# Surrogate-model predictions

With ML-r2SCAN+rVV10, we obtain for La₈P₃SeS₄ (R3̄m, no. 166) a reflectance at a wavelength of 450 nm of 24.2 %.

Calculations on Zr₃Sc₃NbAsRh₁₁ (P1, no. 1) with ML-DFT (r2SCAN) yield a reflectance at a wavelength of 450 nm of 52.6 %.

Calculations on CaIn2Sb12Rh4 (P63/mmc) with ML-r2SCAN+rVV10 yield a reflectance at a wavelength of 450 nm of 57.8 %.

Calculations on Zr₃GaC₂Sb (P3̄m1, no. 164) with ML-DFT (r2SCAN) yield a reflectance at a wavelength of 450 nm of 45.0 %.

Calculations on Nb₆NiBr₂ (P6̄2m, no. 189) with ML-DFT (r2SCAN) yield a reflectance at a wavelength of 450 nm of 53.9 %.

With ML-DFT (r2SCAN), we obtain for Sm₃Eu₆Cu₂Au₄ (P3m1, no. 156) a reflectance at a wavelength of 450 nm of 47.3 %.

With ML-DFT (r2SCAN), we obtain for ScMnCo₄ (F4̄3m, no. 216) a reflectance at a wavelength of 450 nm of 56.0 %.

With ML-DFT (r2SCAN), we obtain for La2Pt6In (C2/m) a reflectance at a wavelength of 450 nm of 51.6 %.

Calculations on HfPt₈Cu₂ (C2/m, no. 12) with ML-DFT (r2SCAN) yield a reflectance at a wavelength of 450 nm of 60.4 %.

With ML-DFT (r2SCAN), we obtain for Ba₂Zn₃Ga₅ (P4̄m2, no. 115) a reflectance at a wavelength of 450 nm of 56.5 %.

With ML-DFT (r2SCAN), we obtain for Zn₂CoRh (P4/mmm, no. 123) a reflectance at a wavelength of 450 nm of 53.4 %.

With ML-DFT (r2SCAN), we obtain for MgTiIn3 (Cmcm) a reflectance at a wavelength of 450 nm of 61.5 %.

With ML-DFT (r2SCAN), we obtain for Hf₂Zr₂SbTe₂As (R3̄m, no. 166) a reflectance at a wavelength of 450 nm of 40.4 %.

Calculations on ScHfRh₂Al₄ (Amm2, no. 38) with ML-DFT (r2SCAN) yield a reflectance at a wavelength of 450 nm of 47.6 %.

With ML-DFT (r2SCAN), we obtain for In3Cu7Te6SeS3 (Cmmm) a reflectance at a wavelength of 450 nm of 27.8 %.

With ML-r2SCAN+U, we obtain for Ba₂CoReO₆ (Fm3̄m, no. 225) a reflectance at a wavelength of 450 nm of 21.1 %.

Calculations on ZrIrCu (Imma, no. 74) with ML-DFT (r2SCAN) yield a reflectance at a wavelength of 450 nm of 55.4 %.

With ML-DFT (r2SCAN), we obtain for Ca₂Mn₂In (I2₁2₁2₁, no. 24) a reflectance at a wavelength of 450 nm of 49.3 %.

With ML-DFT (r2SCAN), we obtain for Sr₂Pd₃CuSb₄ (P2₁/c, no. 14) a reflectance at a wavelength of 450 nm of 30.8 %.

With ML-DFT (r2SCAN), we obtain for BaOs₄Bi₁₂ (Im3̄, no. 204) a reflectance at a wavelength of 450 nm of 55.6 %.

With ML-DFT (r2SCAN), we obtain for CaNbAs₂ (Fmm2, no. 42) a reflectance at a wavelength of 450 nm of 39.9 %.

With ML-DFT (r2SCAN), we obtain for LiGd (P6₃/mmc, no. 194) a reflectance at a wavelength of 450 nm of 53.2 %.

Calculations on Sc₆Ni₈SnAu (Pm3̄m, no. 221) with ML-DFT (r2SCAN) yield a reflectance at a wavelength of 450 nm of 41.3 %.

With ML-DFT (r2SCAN), we obtain for Ba₄Ni₂InGe₄ (C2/m, no. 12) a reflectance at a wavelength of 450 nm of 40.7 %.